These calculated values have been blurred a little, so none is exact

## 4H-CSi, O–C defect pair (O_C–C_Si)
approximate HSE06 results
E_bind for C_Si (q = 0) + O_C (q = +2) → (C_Si-O_C) (q = +2) (positive = bound): 1.41 eV

## cubic O3Y2, Zr–Hf defect pair (Zr_Y–Hf_Y)
approximate HSE06 results
E_bind for Hf_Y (q = +1) + Zr_Y (q = 0) → (Hf_Y-Zr_Y) (q = +1) (positive = bound): 0.02 eV

## wurtzite GaN, Mn–C defect pair (Mn_Ga–C_Ga)
approximate HSE06 results
E_bind for C_Ga (q = +1) + Mn_Ga (q = +1) → (C_Ga-Mn_Ga) (q = +2) (positive = bound): 0.14 eV

## ordered Hf0.5Zr0.5O2 in Pc, H–La defect pair (H_i–La_Zr), ordered alloy phase
approximate HSE06 results
E_bind for La_Zr (q = -1) + H_i (q = -1) → (La_Zr-H_i) (q = -2) (positive = bound): 0.75 eV

## monoclinic O2Zr in P21/c, Sc–N defect pair (Sc_Zr–N_O)
approximate HSE06 results
remark: the host may rearrange around N_O–Sc_Zr(+3)
E_bind for N_O (q = +4) + Sc_Zr (q = -1) → (N_O-Sc_Zr) (q = +3) (positive = bound): 1.12 eV

## α-Al2O3 in R-3c, Ge–Cl defect pair (Ge_Al–Cl_O)
approximate HSE06 results
E_bind for Cl_O (q = +1) + Ge_Al (q = -2) → (Cl_O-Ge_Al) (q = -1) (positive = bound): 1.9 eV

## ferroelectric orthorhombic HfO2, Zr–Si defect pair (Zr_Hf–Si_Hf)
approximate HSE06 results
E_bind for neutral defects (positive = bound): 0.03 eV

## diamond cubic Si in Fd-3m, Au on Si's site next to C on Si's site
approximate HSE06 results
E_bind for Au_Si (q = +1) + C_Si (q = 0) → (Au_Si-C_Si) (q = +1) (positive = bound): 0.26 eV